{"compound": "a-GeAsSbSe (atomic ratio Ge:As:Sb:Se = 31:13:24:32)", "method": "ML-r2SCAN+rVV10", "remark": "a learned potential made the glass", "mass density (ρ) [g/cm3]": 5.17}
{"compound": "a-Al–Mg–O (30.5 at.% Al, 11.9 at.% Mg and 57.6 at.% O)", "method": "ML-r2SCAN+rVV10", "remark": "a learned potential made the glass", "mass density (ρ) [g/cm3]": 3.05}
{"compound": "a-Al–Si–La–O–N (21.2 at.% Al, 14.9 at.% Si, 6.4 at.% La, 30.5 at.% O and 27.1 at.% N)", "method": "ML-r2SCAN+rVV10", "remark": "a learned potential made the glass", "mass density (ρ) [g/cm3]": 3.72}
{"compound": "a-Hf–Al–Y–O (15.2 at.% Hf, 14 at.% Al, 7.8 at.% Y and 63 at.% O)", "method": "ML-r2SCAN+rVV10", "remark": "a learned potential made the glass", "mass density (ρ) [g/cm3]": 6.56}
{"compound": "amorphous Al52La23Fe19Si6 oxynitride with 50% N", "method": "ML-r2SCAN+rVV10", "remark": "a learned potential made the glass", "mass density (ρ) [g/cm3]": 4.49}
{"compound": "a-AsTeS (atomic ratio As:Te:S = 4:73:23)", "method": "ML-r2SCAN+rVV10", "remark": "a learned potential made the glass", "mass density (ρ) [g/cm3]": 5.11}
{"compound": "a-GaGeAsTe (atomic ratio Ga:Ge:As:Te = 21:8:19:52)", "method": "ML-r2SCAN+rVV10", "remark": "a learned potential made the glass", "mass density (ρ) [g/cm3]": 5.29}
{"compound": "a-In–Sn–Ga–Al–O (24.9 at.% In, 5.8 at.% Sn, 5.4 at.% Ga, 2.7 at.% Al and 61.2 at.% O)", "method": "ML-r2SCAN+rVV10", "remark": "a learned potential made the glass", "mass density (ρ) [g/cm3]": 6.44}
{"compound": "a-GeSeS (atomic ratio Ge:Se:S = 15:78:7)", "method": "ML-r2SCAN+rVV10", "remark": "a learned potential made the glass", "mass density (ρ) [g/cm3]": 4.04}
{"compound": "a-Al–Ti–Pb–O (19 at.% Al, 13.2 at.% Ti, 6.6 at.% Pb and 61.3 at.% O)", "method": "ML-r2SCAN+rVV10", "remark": "a learned potential made the glass", "mass density (ρ) [g/cm3]": 4.56}
{"compound": "a-La–Hf–Zr–O–N (14.2 at.% La, 14.2 at.% Hf, 10 at.% Zr, 44.9 at.% O and 16.6 at.% N)", "method": "ML-r2SCAN+rVV10", "remark": "a learned potential made the glass", "mass density (ρ) [g/cm3]": 7.22}
{"compound": "a-Hf–Zr–Si–O (21.7 at.% Hf, 8 at.% Zr, 3.7 at.% Si and 66.7 at.% O)", "method": "ML-r2SCAN+rVV10", "remark": "a learned potential made the glass", "mass density (ρ) [g/cm3]": 7.77}
{"compound": "a-Zn–Te–In–O (39.4 at.% Zn, 4.7 at.% Te, 2.8 at.% In and 53.1 at.% O)", "method": "ML-r2SCAN+rVV10", "remark": "a learned potential made the glass", "mass density (ρ) [g/cm3]": 5.68}
{"compound": "FeCoSiB metallic glass (atomic ratio Fe:Co:Si:B = 54:33:5:8)", "method": "ML-r²SCAN", "remark": "a learned potential made the glass", "mass density (ρ) [g/cm3]": 7.74}
{"compound": "a-B–Nb–O (23.7 at.% B, 11.7 at.% Nb and 64.7 at.% O)", "method": "ML-r2SCAN+rVV10", "remark": "a learned potential made the glass", "mass density (ρ) [g/cm3]": 2.97}
{"compound": "amorphous Hf86Mo14 oxide", "method": "ML-r2SCAN+rVV10", "remark": "a learned potential made the glass", "mass density (ρ) [g/cm3]": 8.71}
{"compound": "amorphous As2Te87S11", "method": "ML-r2SCAN+rVV10", "remark": "a learned potential made the glass", "mass density (ρ) [g/cm3]": 5.47}
{"compound": "Co₄Ni metallic glass", "method": "ML-r²SCAN", "remark": "a learned potential made the glass", "mass density (ρ) [g/cm3]": 8.90}
{"compound": "a-W–Sr–B–O (15.1 at.% W, 9.2 at.% Sr, 8.5 at.% B and 67.2 at.% O)", "method": "ML-r2SCAN+rVV10", "remark": "a learned potential made the glass", "mass density (ρ) [g/cm3]": 5.02}
{"compound": "a-La–Al–O (21.2 at.% La, 18.8 at.% Al and 60 at.% O)", "method": "ML-r2SCAN+rVV10", "remark": "a learned potential made the glass", "mass density (ρ) [g/cm3]": 5.05}
{"compound": "a-Ti–Zr–Ta–O (21 at.% Ti, 8.5 at.% Zr, 3.3 at.% Ta and 67.2 at.% O)", "method": "ML-r2SCAN+rVV10", "remark": "a learned potential made the glass", "mass density (ρ) [g/cm3]": 4.89}
{"compound": "a-Zr–Y–O (30.5 at.% Zr, 3.4 at.% Y and 66.1 at.% O)", "method": "ML-r2SCAN+rVV10", "remark": "a learned potential made the glass", "mass density (ρ) [g/cm3]": 5.50}
{"compound": "a-Zr–Si–Al–O (19.3 at.% Zr, 11.8 at.% Si, 2.7 at.% Al and 66.2 at.% O)", "method": "ML-r2SCAN+rVV10", "remark": "a learned potential made the glass", "mass density (ρ) [g/cm3]": 4.16}
{"compound": "amorphous Sb37As11Se52", "method": "ML-r2SCAN+rVV10", "remark": "a learned potential made the glass", "mass density (ρ) [g/cm3]": 5.19}